| crystal | space group | system | theory | remark | result |
|---|---|---|---|---|---|
| Zr$_3$WN$_4$ | Pm$\bar{3}$m | - | ML-r²SCAN | - | formation energy -1.42 eV per atom |
| HfO$_2$ | Pnma | Sc$_{Hf}$ defect, defect formation energy minimized over growth conditions | ML-r2SCAN with HSE06 band edges | further charges may be stable | formation energy with Fermi level in mid gap 0.27 eV |
| Y$_2$MoO$_6$ | P$\bar{4}$2$_1$m | V$_{O}$ defect, defect formation energy minimized over growth conditions | ML-r2SCAN with HSE06 band edges | further charges may be stable | formation energy with Fermi level in mid gap -0.68 eV |
| Ti$_2$Al$_6$Fe$_4$PdRu$_2$ | Cmmm | - | ML-r²SCAN | - | plasma frequency 2.46 eV |
| SrTi$_2$Cu$_9$P$_6$ | P$\bar{3}$m1 | - | ML-r²SCAN | - | formation energy -0.50 eV per atom |
| Fm-3m Ag(111) on C2/m AlWO4(20-1) | - | - | ML-r2SCAN+rVV10 | this method failed a lab check | work of separation 0.81 J/m² |
| VZn$_3$Hg$_2$TeSe$_6$ | P2$_1$/m | - | ML-r²SCAN | - | bulk modulus 45.3 GPa |
| Lu$_3$SbAs$_2$ | P4/mmm | - | ML-GGA-PBEsol | - | predicted band gap 0.00 eV |
| Li$_3$Ni$_3$Ge$_2$ (01$\bar{1}$2) | P$\bar{3}$m1 | - | ML-r²SCAN | - | work function 3.55 eV |
| amorphous Hf85Nb15 oxide | - | - | ML-r2SCAN+rVV10 | a learned potential made the glass | Young's modulus 141 GPa |
| Y3Ni4Te2 | Amm2 | - | ML-r²SCAN | - | predicted band gap 0.00 eV |
| PdSeO$_3$ | C2/m | Cl$_{O}$ defect | ML-DD-RSH-CAM | further charges may be stable | transition level above valence band (+1/0) 2.09 eV |